1. magnesium oxide (100) [Fm-3m]/potassium tetrachloropalladate(II) (201) [P4/mmm] heterojunction: ML-r2SCAN+rVV10 with HSE06 band edges valence band offset E_v(MgO) − E_v(K2PdCl4) 0.83 eV